Estimates from a network trained on simulations for possibly hypothetical materials (not calculations):

Calculations on C4H11AsN2S2 [P21/c] with ML-HSE06 hybrid DFT yield a predicted VBM–CBM gap of 4.0 eV. Calculations on Mn3AsSe8 [R-3m] with ML-HSE06 hybrid DFT yield a predicted VBM–CBM gap of 0.0 eV. Calculations on RbBi3O4Br2 [Amm2] with ML-HSE06 hybrid DFT yield a predicted VBM–CBM gap of 3.3 eV. With ML-HSE06 hybrid DFT, we obtain for Na3TeF7 [Cm] a predicted VBM–CBM gap of 5.8 eV. Calculations on Pt2PdRb2S4 [Fmmm] with ML-HSE06 hybrid DFT yield a predicted VBM–CBM gap of 2.0 eV. Calculations on Au3Rh3CsS7 [P-1] with ML-DD-r²SCANH with spin-orbit coupling yield a predicted VBM–CBM gap of 1.1 eV. With ML-HSE06 hybrid DFT, we obtain for AsSn2 [C2/m] a predicted VBM–CBM gap of 0.0 eV. With ML-HSE06 hybrid DFT, we obtain for Zn3SbAs [Pmc21] a predicted VBM–CBM gap of 0.3 eV. With ML-GW (G0W0@r²SCAN), we obtain for AgSrTeF [P4/nmm] a predicted VBM–CBM gap of 2.6 eV. With ML-HSE06 hybrid DFT, we obtain for KNa2MnO4 [I-42m] a predicted VBM–CBM gap of 3.6 eV. With ML-HSE06 hybrid DFT, we obtain for AlMg2SbN4 [I-4] a predicted VBM–CBM gap of 3.3 eV. Calculations on C11H11F3N2O3S [P-1] with ML-HSE06+D3 yield a predicted VBM–CBM gap of 4.4 eV. Calculations on NpCr2Rb2S6 [C2/m] with ML-HSE06 hybrid DFT yield a predicted VBM–CBM gap of 2.3 eV. With ML-HSE06 hybrid DFT, we obtain for C12F16N6O6 [P3m1] a predicted VBM–CBM gap of 3.6 eV. With ML-HSE06 hybrid DFT, we obtain for C6H12CrN8O8 [P-1] a predicted VBM–CBM gap of 2.7 eV. With ML-DD-RSH-CAM with spin-orbit coupling, we obtain for K3Sc4InS8 [R32] a predicted VBM–CBM gap of 2.1 eV.